ML estimates for possibly hypothetical materials (not first-principles results):

With ML-r²SCAN+rVV10, we obtain for Ca3Ge2As4 (space group P21/c, no. 14) (evaluated at temperature T = 300 K) a tunnelling percent of conductivity of 6.0. With ML-DFT (r2SCAN), we obtain for GaY3O6 (space group Cmc21, no. 36) (evaluated at temperature T = 300 K) a tunnelling percent of conductivity of 7.7. Calculations on LuAl3(PrO3)4 (space group R32) (at 300 K) with ML-DFT (r2SCAN) yield a tunnelling percent of conductivity of 13.6. With ML-r²SCAN+U, we obtain for Mg2Mn3O8 (space group C2/m) (at 300 K) a tunnelling percent of conductivity of 1.7. With ML-r²SCAN+U, we obtain for Pt5Cu6CoPr2O16 (space group Cmmm, no. 65) (evaluated at temperature T = 300 K) a tunnelling percent of conductivity of 4.0. With ML-r²SCAN+rVV10, we obtain for Mn2BaSb2 (space group P-3m1, no. 164) (evaluated at temperature T = 300 K) a tunnelling percent of conductivity of 1.0. With ML-DFT (r2SCAN), we obtain for GdGe26Si26P (space group R3m, no. 160) (evaluated at temperature T = 300 K) a tunnelling percent of conductivity of 1.4. Calculations on B2Ti3O8 (space group P-1, no. 2) (evaluated at temperature T = 300 K) with ML-r²SCAN+U yield a tunnelling percent of conductivity of 4.5. With ML-r²SCAN+rVV10, we obtain for NpScS4 (space group C2/m, no. 12) (evaluated at temperature T = 300 K) a tunnelling percent of conductivity of 1.0. With ML-r²SCAN+rVV10, we obtain for TaCa3As3O (space group Pnma, no. 62) (evaluated at temperature T = 300 K) a tunnelling percent of conductivity of 4.9. With ML-r²SCAN+rVV10, we obtain for Si3Pd2PtSe12 (space group C2/c, no. 15) (evaluated at temperature T = 300 K) a tunnelling percent of conductivity of 3.5. With ML-DFT (r2SCAN), we obtain for CaSrRuO6 (space group P-31c) (at 300 K) a tunnelling percent of conductivity of 11.3. With ML-DFT (r2SCAN), we obtain for Mg3LaInO6 (space group R-3c) (at 300 K) a tunnelling percent of conductivity of 15.2. With ML-DFT (r2SCAN), we obtain for ScGaTeO6 (space group P-31c) (at 300 K) a tunnelling percent of conductivity of 3.7. With ML-DFT (r2SCAN), we obtain for AsON (space group P21/c, no. 14) (evaluated at temperature T = 300 K) a tunnelling percent of conductivity of 1.6. With ML-DFT (r2SCAN), we obtain for NaGeTaO5 (space group Pmna, no. 53) (evaluated at temperature T = 300 K) a tunnelling percent of conductivity of 24.1. With ML-DFT (r2SCAN), we obtain for Ta2Li2Sr3Ba3O12 (space group R3m, no. 160) (evaluated at temperature T = 300 K) a tunnelling percent of conductivity of 31.8. Calculations on Ir3Hg2Mn3BaO18 (space group P-1, no. 2) (evaluated at temperature T = 300 K) with ML-r²SCAN+U yield a tunnelling percent of conductivity of 7.4. With ML-DFT (r2SCAN), we obtain for Au2HgAg2TiNa2S6 (space group Pc, no. 7) (evaluated at temperature T = 300 K) a tunnelling percent of conductivity of 35.9. Calculations on barium peroxide (space group R-3m, no. 166) (evaluated at temperature T = 300 K) with ML-r²SCAN+U+rVV10 yield a tunnelling percent of conductivity of 6.8. Calculations on MnGaO3 (space group P63cm) (at 300 K) with ML-r²SCAN+U yield a tunnelling percent of conductivity of 6.9. With ML-r²SCAN+U, we obtain for CaMnAs4O12 (space group C2/c) (at 300 K) a tunnelling percent of conductivity of 39.5. With ML-DFT (r2SCAN), we obtain for RuSiAs3O11 (space group R-3c, no. 167) (evaluated at temperature T = 300 K) a tunnelling percent of conductivity of 9.0. With ML-DFT (r2SCAN), we obtain for RhNa4H4F (space group I4/m, no. 87) (evaluated at temperature T = 300 K) a tunnelling percent of conductivity of 12.9. With ML-r²SCAN+rVV10, we obtain for SnK32Ge3Sb16 (space group P3, no. 143) (evaluated at temperature T = 300 K) a tunnelling percent of conductivity of 31.5. With ML-r²SCAN+U, we obtain for Fe8Zn2MnCaTe16 (space group F-43m, no. 216) (evaluated at temperature T = 300 K) a tunnelling percent of conductivity of 10.1. With ML-DFT (r2SCAN), we obtain for PtSc3ZrNdO11 (space group I-4m2, no. 119) (evaluated at temperature T = 300 K) a tunnelling percent of conductivity of 22.0. Calculations on V2OF9 (space group P-1, no. 2) (evaluated at temperature T = 300 K) with ML-r²SCAN+U yield a tunnelling percent of conductivity of 27.2. Calculations on Tm6YNaS11 (space group P3c1, no. 158) (evaluated at temperature T = 300 K) with ML-DFT (r2SCAN) yield a tunnelling percent of conductivity of 6.1. With ML-r²SCAN+rVV10, we obtain for Cu2Se3S3I2 (space group Pmna) (at 300 K) a tunnelling percent of conductivity of 14.7. With ML-DFT (r2SCAN), we obtain for magnesium peroxide (space group C2/c, no. 15) (evaluated at temperature T = 300 K) a tunnelling percent of conductivity of 1.5. Calculations on GaCrY2Ge2O9 (space group Cm, no. 8) (evaluated at temperature T = 300 K) with ML-r²SCAN+U yield a tunnelling percent of conductivity of 9.7.